Rough figures, taken from calculations and perturbed at random.

Approximate r2SCAN (Ansatz, on a learned potential's structure, coarse mesh) | the W Σ19(116) GB with interstitial B at site 2 | segregation energy per defect | -3.77 eV
The change in electron barrier height (ΔΦB,n) obtained with approximate HSE06 + spin-orbit coupling for P substituting for Si in atomic layer 1 (site 3, coordinated by 3 Ni, 2 Ge and 1 Si) in sample 3 of an amorphous Ni₀.₅₀(Si,Ge)0.50 contact on Si₀.₅Ge₀.₅ is -0.24 eV.
The short answer is that the approximate HSE06 (-2/-1) CTL below the CBM for the Sr-Nb pair (Sr(Zr)–Nb(Zr)) in monoclinic zirconium(IV) oxide is about 0.57 eV.
What does approximate HSE06 give for the (-1/0) CTL below the CBM of the vacancy-Zr pair (Vac(O)–Zr(Si)) in quartz (silicon(IV) oxide) (P3₂21)? about 0.9 eV.
Method: approximate r2SCAN; property: Em along [0 0 1]; structure: Agᵢ diffusion in rutile germanium(IV) oxide (2+ charge state, unpaired electrons: 1); value: 0.85 eV.
If you need the (-4/-3) CTL above the VBM for N on O's site next to a vacancy of La in hexagonal La2O3 (P-3m1), approximate r2SCAN gives about 3.10 eV.
Modelling Zn in place of Al or Ga at the interface of AlAs on GaAs(001) (1.56×10¹⁴ per cm²) with approximate HSE06, one finds that the ΔE_seg (AlAs bulk → interface) is -0.2 eV.
Modelling an atom of sulfur inserted among 1 Ti, 3 Ge and 2 Si neighbours in a void of the amorphous Ti₀.₅₀(Si,Ge)0.50 contact film on Si₀.₅Ge₀.₅ (sample no. 3, site no. 1) with approximate r2SCAN (Ansatz, on VASP's structure), one finds that the change in electron barrier height (ΔΦB,n) is 0.1 eV.
For F on O's site next to a vacancy of O in cubic Sc2O3 (Ia-3), the acceptor ionization energy (-1/0) expected from approximate HSE06 is about 5.10 eV.
Turning to the Mg-F pair (Mg(Hf)–F(O)) in ordered Hf₀.₅Zr₀.₅O₂ (Pc, compositionally ordered alloy), the approximate r2SCAN relative energy of the most stable configuration found at 4.74 Å separation (q = -1, closest pair set to zero) amounts to 0.6 eV.
Evaluating the pair binding energy for neutral defects (positive = bound) for Se on Si's site next to interstitial F in diamond cubic Si (Fd-3m) with approximate HSE06 gives about 1.16 eV.
Approximate HSE06 pair binding energy for Li(Al)′′ + Y(Al)× → (Li(Al)-Y(Al))′′ (positive = bound) for Li on Al's site next to Y on Al's site in wurtzite AlN (P63mc): 0.0 eV.
Method: approximate PBE0; property: pair binding energy for Si(Ga)• + Zn(Ga)′ → (Si(Ga)-Zn(Ga))× (positive = bound); structure: the Zn-Si pair (Zn(Ga)–Si(Ga)) in β-gallium sesquioxide; value: about 0.16 eV.
The short answer is that the approximate PBE0 pair binding energy for Hf(Al)× + Zr(Al)× → (Hf(Al)-Zr(Al))× (positive = bound) for the Zr-Hf pair (Zr(Al)–Hf(Al)) in α-aluminum(III) oxide is about 1.67 eV.
